Calculated results with some random noise added

Compound; Space group; System; Method; Remark; Result
wurtzite GaN; P63mc; In_Ga-Zn_Ga complex; approximate HSE06; -; equilibrium binding energy at the conduction band's bottom 0.13 eV
silicon; -; nearest-neighbour configuration of the Li_i defect and a vacant Si site; approximate HSE06; "the atom fills the vacancy; the host may rearrange around v_Si(-2)"; reaction energy gain for v_Si(-2) + Li_i(+1) + e⁻ → v_Si–Li_i(-2) 1.7 eV
monoclinic HfO2; -; Sn-on-Hf substitution as a nearest neighbour of a single In atom replacing Hf; approximate HSE06; -; energy gain upon In_Hf(-1) + Sn_Hf(-2) → In_Hf–Sn_Hf(-3) -0.66 eV
monoclinic Ga2O3; -; Si on Ga's site next to Ti on Ga's site; approximate HSE06; -; defect-pair binding energy for Si_Ga(+1) + Ti_Ga(+1) → Si_Ga–Ti_Ga(+2) -0.22 eV
zinc-blende GaAs; -; Se on the As sublattice immediately neighbouring one S atom in place of a host As atom; approximate HSE06; the host may rearrange around S_As–Se_As(0); binding energy of the neutral pair -0.3 eV
α-Al2O3; -; Si substituting for Al next to a vacant Al site; approximate HSE06; "Si_Al–v_Al can rearrange into a lower defect; v_Al can rearrange into a lower defect"; binding energy (positive if they attract) (Si_Al(+1) + v_Al(-1) → Si_Al–v_Al(0)) 0.64 eV
monoclinic ZrO2; -; complex of a Mg_Zr substitution and substitutional nitrogen on the oxygen sublattice; approximate HSE06; "Mg_Zr–N_O(+5) has rearranged away from the named sites; Mg_Zr–N_O(+5) may not be converged"; binding energy (positive if they attract) (Mg_Zr(0) + N_O(+5) → Mg_Zr–N_O(+5)) 2.81 eV